Estimates, from a fitted model

# ML-estimated bandgap [eV]; ML-estimated linear thermal expansion coefficient [10⁻⁶/K]; ML-estimated high-frequency permittivity; ML-estimated highest zone-centre phonon frequency [cm⁻¹]; ML-estimated static dielectric constant
ScBr$_3$ | 4.0 24 3.78 283 7.3
LiAl$_{0.48}$Y$_{0.52}$Te$_2$ | 1.7 18 6.9 344 15
CsTl2TaS4 | 2.5 25 5.3 413 14
Eu$_2$MnIn$_2$NiO$_9$ | 2.1 8 5.1 673 18
LiAsCl$_{4.5}$Re$_{1.5}$H$_2$O | 2.8 25 3.43 1832 5.5
Mg$_3$Ga$_2$S$_6$ [C2/c] | 3.7 10 4.84 437 9
K$_2$HfBr$_2$Cl$_4$ | 4.3 31 2.96 314 8
Mg$_{11}$V$_6$O$_{26}$ | 3.4 11 3.65 900 9
Na$_6$H$_5$O$_8$Pr | 4.7 21 2.54 2328 9
Tl$_{0.94}$Sn$_{0.75}$Mo$_{2.25}$Se$_3$ | 0.58 16 13.3 297 26
Ag5Rb2KS4 | 1.5 28 5.3 270 11
CdAgAsS$_4$ | 2.2 11 6.3 398 11
PSY [Pnma] | 1.4 11 10.4 384 18
I6Li2Pd [Fm-3m] | 1.0 36 6.7 270 10
Ca2Si0.4Ge0.6S4 | 3.1 12 4.62 513 10
SnGa2Te2.52S0.48 | 0.8 14 11.5 324 21
SrIn$_2$Se$_4$ [Pnma] | 2.2 14 6.3 229 12
NaLaIn4Se8 | 1.8 14 7.2 242 16
InNd3SeO9 | 4.0 11 3.86 792 16
Sm(InS$_2$)$_3$ | 1.1 13 7.7 339 22
Li$_{1.35}$Ga$_{0.65}$O$_3$ | 3.8 18 3.00 847 8
Ba$_3$Sn$_{0.4}$Bi$_{2.6}$Se$_8$ | 0.8 16 11.2 203 54
MnZn$_4$Te$_5$ | 2.3 8 7.3 210 11
Li$_2$SnP$_2$ | 1.5 14 8.0 410 13